Neural-network predictions for real and hypothetical materials (not simulated directly)

With ML-r²SCAN on a learned potential's paths, we obtain for V(Al) migration in Y-Pd-Al compound Y6Pd2Al (#71) (path: the easiest) an activation barrier for hopping of 1.8 eV. With ML-r²SCAN, we obtain for MgNiPd2 (P4/mmm) a bulk modulus B0 of 138 GPa. With ML-HSE06 + spin-orbit coupling, we obtain for the GaSb/Zn0.625Cd0.375S0.0625Se0.625Te0.3125 heterojunction on InAs(001) (remark: this method failed a lab check) a barrier height for holes going from the first layer to the second layer of 1.0 eV. Calculations on the (0001) surface of Bi2Te2Se (R-3m) (from the bulk band edges) with ML-HSE yield an E_vac − E_VBM of 5.3 eV. With ML-r²SCAN+rVV10, we obtain for hexagonal CaIn2P2(0001) with an orthorhombic CoGe2(201) overlayer (remark: this method failed a lab check) an interfacial work of separation of 2.0 J/m^2. Calculations on Fe(110)/Sr-terminated SrZrO3(101) with ML-r²SCAN+rVV10 with HSE06 band edges yield a barrier height ΦBn of 1.3 eV. With ML-r²SCAN with HSE06 band edges, we obtain for the TiAl/GaN(10-10) interface (remark: this method failed a lab check) a barrier height ΦBn of 0.6 eV. With ML-r²SCAN+rVV10, we obtain for melt-quenched amorphous Sc0.63Zr0.19H0.18 (ρ = 2.574 g/cm³) (remark: a learned potential made the glass) an elastic modulus of 79 GPa. Calculations on In0.125Al0.875As0.8125P0.1875/Al0.875Ga0.125As on Ge(001) with ML-HSE06 + spin-orbit coupling (remark: this method failed a lab check) yield a barrier height for holes going from the first layer to the second layer of -0.1 eV. Calculations on Co2FeSbO6 (#33) with ML-r²SCAN+U and HSE06 yield an electronic part of the relative permittivity (εel) of 4.5. Calculations on paired As-on-Cu and Cu-on-As antisites in famatinite-type Cu3AsSe4 (charge: 0) with ML-r²SCAN yield a ΔE for site exchange of a nearby atom pair of 1.3 eV. Calculations on In in Cu at 500 K with ML-r²SCAN yield a GB segregation free energy of -0.6 eV.